Surrogate-model predictions

According to ML-predicted r²SCAN+rVV10, the rutile-type IrO₂(100)/rhombohedral LaAlO₃(011̄2) interface (remark: this method failed a lab check: work of separation) has an interfacial work of separation of 1.45 J/m2.
At the ML-predicted r²SCAN+rVV10 level, the tetragonal TaRu(111)/tetragonal MgF₂(100) interface (remark: this method failed a lab check: work of separation) shows an interfacial work of separation of 0.98 J/m2.
According to ML-predicted r²SCAN+rVV10, K(110)/WSi₂(101) (remark: this method has passed no lab check, and failed one on pairs that react) has an interfacial work of separation of 1.29 J/m2.
According to ML-predicted r²SCAN+rVV10, R-3 Ba2BiSbO6(0001) on Cmcm Ta3N5(001) has an interfacial work of separation of 1.61 J/m2.
According to ML-predicted r²SCAN+rVV10, the tetragonal NbRu(101)/413 MAX phase AlTi₄N₃(0001) interface has an interfacial work of separation of 4.91 J/m2.
According to ML-predicted r²SCAN+rVV10, the rhombohedral Y₂C(0001)/cubic ThN(100) interface has an interfacial work of separation of 1.38 J/m2.
At the ML-predicted r²SCAN+rVV10 level, the body-centered cubic Li(100)/tetragonal NiSi₃P₄(100) interface (remark: this method failed a lab check: work of separation) shows an interfacial work of separation of 2.28 J/m2.
At the ML-predicted r²SCAN+rVV10 level, the cubic CoSi₂(110)/hexagonal CuScO₂(112̄0) interface (remark: this method failed a lab check: work of separation) shows an interfacial work of separation of 1.44 J/m2.